Machine-learned estimates follow: all values approximate what the named method would give, and none is a calculation or measurement. Some random noise has been added.

The relaxed work of separation (cost per unit area of detaching the film, with the impurity on the more favourable face) that estimated r²SCAN+rVV10 assigns to the In(101)/YF₃(010) junction incorporating C impurities at 2.7e14 cm⁻² (remark: this method failed a lab check: a work of adhesion's change between two substrates) is 0.28 J/m2.
If estimated HSE is used for the C(Ge)–Cd(Ge) complex in zincblende Si0.5Ge0.5 (long-range-ordered alloy), the resulting binding energy Eb (neutral pair from neutral constituents, positive means attraction) is 1.0 eV.
Applied to Co(0001) bonded to YOF(0001) with 13.4 atoms/nm² of F in between (remark: this method failed a lab check: a work of adhesion's change between two substrates), estimated r²SCAN+rVV10 gives the relaxed interfacial work of separation as 0.5 J/m2.
In this work, the pair binding strength (energy by which the neutral pair lies below its separate neutral constituents) for substitutional H on the Se site immediately neighbouring one Zn atom adsorbed on the sheet in single-layer MoSe₂ at the estimated HSE level is 2.1 eV.
For an interface holding Si impurities at 5.4e14 cm⁻² between Pt(111) and rutile-type GeO₂(101) (remark: this method failed a lab check: a work of adhesion's change between two substrates), the estimated r²SCAN+rVV10 relaxed work of adhesion is 2.26 J/m2.
When a film of Na(110) on rock salt-type TaN(001) with 13.0 atoms of S per square nanometre at the interface (remark: this method has passed no lab check, and failed one on pairs that react) is treated with estimated r²SCAN+rVV10, the interfacial work of separation is 1.2 J/m2.
[estimated r²SCAN] The segregation energy (final minus initial energy as the dopant leaves the semiconductor interior for the best interface site) for the RhIn/Si(001) interface with a single Zr interstitial (remark: an idealized interface) is about -2.7 eV.
This section concerns the Mo-Au pair (Mo_{i}–Au_{i}) in diamond-cubic germanium, whose E_bind (isolated defects minus complex) for neutral defects in estimated HSE is 1.1 eV.
Within the estimated HSE approximation, the association energy (neutral pair from neutral constituents, positive means attraction) for the Ru-vacancy pair (Ruᵢ–V_O) in wurtzite zinc(II) oxide (P6₃mc) takes the value 1.9 eV.
What does estimated HSE give for the binding energy (positive if they attract) (between neutral defects) of Pt on Ga's site next to interstitial W in wurtzite GaN (P63mc)? 4.64 eV.
Entry for a defect pair of a substitutional Ti dopant and a substitutional Zn dopant in Si: estimated HSE complex binding energy (neutral defects, positive if bound) = about 1.05 eV.
Here the segregation energy (energy change on moving the dopant from inside the semiconductor to its most stable interface site) for a single Al interstitial at the interface that SiGe(001) forms with W (bcc) (remark: an idealized interface) is given by estimated r²SCAN as -2.92 eV.
